P-3m1 ZrTe2(0001) on P-3m1 CaMg2Sb2(0001)
functional: ML-r2SCAN+rVV10 with HSE06 band edges
remark: this method failed a lab check
n-SBH: 1.43 eV

HoMg(111) deposited on hexagonal ZnS(10-10) [4H polytype]
functional: ML-r2SCAN+rVV10 with HSE06 band edges
remark: this method failed a lab check; 4f levels left out
n-SBH: 0.89 eV

Ta₂Si(101) deposited on ZnAl₂O₄(110)
functional: ML-r2SCAN+rVV10 with HSE06 band edges
remark: this method failed a lab check
n-SBH: 2.23 eV

NiSi₂(111) deposited on YAlO₃(100), coincidence cell 2
functional: ML-r2SCAN+rVV10 with HSE06 band edges
remark: this method failed a lab check
n-SBH: 2.58 eV

LaZn₅(0001) deposited on orthorhombic SrZrO₃(010), coincidence cell 4
functional: ML-r2SCAN+rVV10 with HSE06 band edges
remark: this method failed a lab check
n-SBH: 1.38 eV

Nb(110) deposited on PdS₂(001)
functional: ML-r2SCAN+rVV10 with HSE06 band edges
remark: this method failed a lab check
n-SBH: 0.41 eV

NdZn(110) deposited on As₂S₃(010)
functional: ML-r2SCAN+rVV10 with HSE06 band edges
remark: this method failed a lab check; 4f levels left out
n-SBH: 1.21 eV

P63/mmc Ru(0001) on P-62m CaAgAs(10-10)
functional: ML-r2SCAN+rVV10 with HSE06 band edges
remark: this method failed a lab check
n-SBH: -0.10 eV